Surrogate-model predictions

Formula	Functional	Remark	Work of separation [J/m²]
Zn(0001) on SiO2(001) (α-cristobalite structure)	surrogate r²SCAN+rVV10	this method failed a lab check: a work of adhesion's change between two substrates	1.05
tetragonal AgAuF4(100)/cubic SrTiO3(100) stack	surrogate r²SCAN+rVV10	-	1.04
tetragonal Hf3Te2(001)/tetragonal RbAlF4(001) stack	surrogate r²SCAN+rVV10	this method failed a lab check: work of separation	0.11
cubic GaN(110)/rhombohedral Ga2O3(0001) stack	surrogate r²SCAN+rVV10	-	1.83
In2O3(01−12) (corundum structure)/Cu3Au(111) interface	surrogate r²SCAN+rVV10	this method failed a lab check: a work of adhesion's change between two substrates	1.58
tetragonal Mo2N(001)/hexagonal Hf(10-11) stack	surrogate r²SCAN+rVV10	-	4.55
tetragonal Ta5Ge3(110)/TaN(11-20) (P-6m2) stack	surrogate r²SCAN+rVV10	-	4.07
cubic LuNiSb(110)/rhombohedral RbHoO2(0001) stack	surrogate r²SCAN+rVV10	-	0.34
cubic CdTe(110)/tetragonal BAsO4(100) stack	surrogate r²SCAN+rVV10	-	0.4
B2 TmTl(111)/rhombohedral MoS2(0001) stack	surrogate r²SCAN+rVV10	this method failed a lab check: work of separation	1.53
tetragonal MnIr(110)/hexagonal Nb2GaC(0001) stack	surrogate r²SCAN+rVV10	-	5.25
3C-Ag(111)/polar orthorhombic ZrO2(110) stack	surrogate r²SCAN+rVV10	this method failed a lab check: work of separation	0.95
MgCu2-type HfMo2(100)/rhombohedral Bi(0001) stack	surrogate r²SCAN+rVV10	-	2.34
monoclinic CoGe(001)/orthorhombic SrHfO3(010) stack	surrogate r²SCAN+rVV10	this method failed a lab check: work of separation	1.78
C2/m NbAs2(20-1) on F-43m GaAs(110)	surrogate r²SCAN+rVV10	this method failed a lab check: work of separation	0.98
I-42d CuInSe2(101) on P63mc CdS(10-10)	surrogate r²SCAN+rVV10	-	0.59